These calculated values have been blurred a little, so none is exact.

For the Cu interstitial at the interface between Si0.5Ge0.5 and the Si(110) substrate (at a coverage of 1.19 × 10¹⁴ atoms cm⁻²) (remark: the alloy is an ordered stand-in), approximate HSE06 gives the segregation energy (from the interior of Si) as 0.1 eV.
For reference, the approximate HSE06 metastable transition level above valence band (+7/+6) for the complex formed by substitutional S on the O site and substitutional F on the O site in m-hafnium dioxide (remark: F_O–S_O(+7) is lower with its parts further apart; F_O–S_O(+7) may not be converged; a level of F_O–S_O may be missing) is 1.39 eV.
What does approximate r2SCAN with HSE06 band edges give for the hole barrier of NbGe2 on an AlGaN2(0001) substrate (remark: this method failed its lab check)? about 2.36 eV.
Note that the approximate r2SCAN+rVV10 work of separation for rhombohedral RbLaSe2(0001) grown on tetragonal SnO(001) is 0.5 J/m².
Within the approximate HSE06 approximation, the metastable transition level below conduction band (+2/+1) for substitutional C on the O site in alpha-quartz silicon dioxide takes the value about 5.0 eV.
The binding energy (positive if they attract) (between neutral defects) obtained with approximate HSE06 for the complex formed by interstitial H and substitutional Cl on the S site in zinc-blende ZnS is 2.62 eV.
As for P(i) diffusion in fluorite-type calcium fluoride (charge state -1), the upper bound on the migration barrier (in all three dimensions) with approximate r2SCAN comes out at about 0.15 eV.
The short answer is that the approximate r2SCAN+rVV10 with HSE06 band edges valence offset (film less substrate) for P63/m Si3N4(11-20) on C2/m HgCdO2(010) is 0.97 eV.
